Surrogate-model predictions for known or invented materials (not calculations).

1. Y3CuSiSe7 in P63, Cl on Se's site: ML-DD-RSH-CAM (remark: further charges may be stable) transition level above valence band (+1/0) 2.45 eV
2. A-type Dy2O3, Pd replacing Dy: ML-r2SCAN with HSE06 band edges (remark: further charges may be stable; 4f levels left out) transition level above valence band (+1/0) 1.58 eV